Estimates for ideal, clean interfaces

Te2O5(001) (P2_1) covered by LaZn5(0001) (P6/mmm) was studied in ML-estimated r2SCAN+rVV10 (remark: this method failed a lab check: work of separation), where its work of separation equals 1.36 J/m².
Within ML-estimated r2SCAN+rVV10, I4/mcm Mo5Ge3(100) on P42/mnm MoO2(100) is found to have a work of separation of 1.69 J/m².
Within ML-estimated r2SCAN+rVV10, Ir(111) on YOF(0001) (rhombohedral oxyfluoride structure) (remark: this method failed a lab check: a work of adhesion's change between two substrates) is found to have a work of separation of 0.52 J/m².
Cu2ZnGeTe4(001) (I-4) covered by Ti2C(100) (Fd-3m) was studied in ML-estimated r2SCAN+rVV10 (remark: this method failed a lab check: work of separation), where its work of separation equals 2.28 J/m².
Ti2AlC(0001) (P6_3/mmc) covered by TiGe2(001) (Fddd) was studied in ML-estimated r2SCAN+rVV10, where its work of separation equals 4.11 J/m².
Within ML-estimated r2SCAN+rVV10, Fm-3m Au(111) on Pbcn W2C(010) is found to have a work of separation of 3.32 J/m².
Within ML-estimated r2SCAN+rVV10, CaPtO3(010) (Cmcm) covered by KSmS2(0001) (R-3m) is found to have a work of separation of 1.62 J/m².
SrCN2(11-20) (R-3m) covered by RbF(100) (Fm-3m) was studied in ML-estimated r2SCAN+rVV10, where its work of separation equals 0.47 J/m².
Within ML-estimated r2SCAN+rVV10, Sn(110) (I4_1/amd) covered by SrPd5(11-21) (P6/mmm) is found to have a work of separation of 2.75 J/m².
Within ML-estimated r2SCAN+rVV10, Zr3Te(110) (I-4) covered by HfRu(100) (Pm-3m) is found to have a work of separation of 5.19 J/m².
CdGeAs2(100) (I-42d) covered by CuBr(110) (F-43m) was studied in ML-estimated r2SCAN+rVV10, where its work of separation equals 0.34 J/m².
Within ML-estimated r2SCAN+rVV10, ScNbO4(110) (P2/c) covered by Cu(100) (Fm-3m) (remark: this method failed a lab check: work of separation) is found to have a work of separation of 0.89 J/m².
SrTiO3(100) (Pm-3m) covered by Ni3S2(01-12) (R32) was studied in ML-estimated r2SCAN+rVV10 (remark: this method failed a lab check: work of separation), where its work of separation equals 1.43 J/m².
Cmcm CaSO4(100) on F-43m HoNiSb(110) was studied in ML-estimated r2SCAN+rVV10, where its work of separation equals 0.93 J/m².
CoAsS(100) (Pca2_1) covered by Mo2B(001) (I4/mcm) was studied in ML-estimated r2SCAN+rVV10 (remark: this method failed a lab check: work of separation), where its work of separation equals 3.62 J/m².
Within ML-estimated r2SCAN+rVV10, Ta3B2(100) (P4/mbm) covered by IrGe4(10-11) (P3_121) is found to have a work of separation of 3.83 J/m².
MoS2(0001) (P6_3/mmc) covered by Cs2O(0001) (R-3m) was studied in ML-estimated r2SCAN+rVV10, where its work of separation equals 0.42 J/m².
Within ML-estimated r2SCAN+rVV10, Fm-3m Co2FeSi(111) on P21/m NbSe3(001) is found to have a work of separation of 1.89 J/m².
Within ML-estimated r2SCAN+rVV10, TbZn(110) (Pm-3m) covered by Ti3InN(110) (Pm-3m) is found to have a work of separation of 3.1 J/m².
Fd-3m YPt2(100) on I-42d CuInTe2(001) was studied in ML-estimated r2SCAN+rVV10 (remark: this method failed a lab check: work of separation), where its work of separation equals 2.34 J/m².
Pt3Ge2(001) (Pnma) covered by ZrPtGe(100) (Pnma) was studied in ML-estimated r2SCAN+rVV10, where its work of separation equals 3.38 J/m².
Within ML-estimated r2SCAN+rVV10, ZnSe(110) (F-43m) covered by CuMnAs(100) (P4/nmm) (remark: this method failed a lab check: work of separation) is found to have a work of separation of 0.7 J/m².
PdSi(101) (Pnma) covered by LiTl(110) (Pm-3m) was studied in ML-estimated r2SCAN+rVV10, where its work of separation equals 1.76 J/m².
Fd-3m ZnGa2O4(100) on Pca21 PtGeSe(010) was studied in ML-estimated r2SCAN+rVV10, where its work of separation equals 1.32 J/m².
NiS(02-21) (R3m) covered by Au(100) (Fm-3m) was studied in ML-estimated r2SCAN+rVV10, where its work of separation equals 1.41 J/m².
Within ML-estimated r2SCAN+rVV10, P42/mnm MoO2(001) on Pnma SrGd2O4(001) (remark: this method failed a lab check: work of separation) is found to have a work of separation of 1.85 J/m².
Ca3WO6(001) (P2_1/c) covered by HgF2(100) (Fm-3m) was studied in ML-estimated r2SCAN+rVV10, where its work of separation equals 2.22 J/m².
Pm-3m Cu3Au(110) on Cc Cu2SiSe3(010) was studied in ML-estimated r2SCAN+rVV10 (remark: this method failed a lab check: work of separation), where its work of separation equals 1.62 J/m².
Within ML-estimated r2SCAN+rVV10, Cd(0001) in contact with C-terminated W2C(110) (remark: this method has passed no lab check, and failed one on pairs that react) is found to have a work of separation of 1.69 J/m².
ScPd3(110) (Pm-3m) covered by Cu3Al(001) (Pmmn) was studied in ML-estimated r2SCAN+rVV10, where its work of separation equals 3.34 J/m².
NiSi(111) (Pnma) covered by VP(10-10) (P6_3/mmc) was studied in ML-estimated r2SCAN+rVV10, where its work of separation equals 2.73 J/m².
Mo(110) in contact with VC(001) was studied in ML-estimated r2SCAN+rVV10 (remark: this method has passed no lab check, and failed one on pairs that react), where its work of separation equals 4.14 J/m².